Rough figures, taken from calculations and perturbed at random.

With exchange and correlation described by approximate r2SCAN, the segregation energy from bulk In₀.₅Ga₀.₅As for Ge in place of Al, Ga or In at the interface of In0.5Al0.5As on In0.5Ga0.5As(001) (0.72×10¹⁴ per cm²) is 0.01 eV.
Question: For a vertical LaOBr/BiTeCl heterostructure of monolayers, what is the conduction band offset Ec(top layer) − Ec(bottom layer) in approximate r2SCAN+rVV10 with HSE06 band edges? Answer: 3.05 eV.
The approximate HSE06 data give the association energy for p-type limit, EF = Ev (> 0 is attractive) for a defect pair of germanium on the gallium site and arsenic on the nitrogen site in wurtzite GaN as about -0.02 eV.
The short answer is that the approximate r2SCAN association energy for Sc(Hf)⁻ + Si(Hf)²⁻ -> (Sc(Hf)-Si(Hf))³⁻ (> 0 is attractive) for a defect pair of silicon on the hafnium site and scandium on the hafnium site in HfO₂ (Pca2₁) is -0.40 eV.
With the approximate r2SCAN+rVV10 with HSE06 band edges functional, the conduction band offset Ec(top layer) − Ec(bottom layer) for a vertical Mg(OH)₂/CdBr₂ heterostructure of monolayers works out to 3.08 eV.
In the approximate r2SCAN+rVV10 with HSE06 band edges description of a vertical PtTeSe/PdS₂ heterostructure of monolayers (remark: this method failed a lab check: barrier for holes), the valence band offset Ev(bottom layer) − Ev(top layer) is -0.78 eV.
The approximate r2SCAN data give the ε(−/2−) − Ev for a defect pair of nitrogen on the oxygen site and lanthanum on the hafnium site in HfSiO₄ (I4₁/amd) as about 1.86 eV.
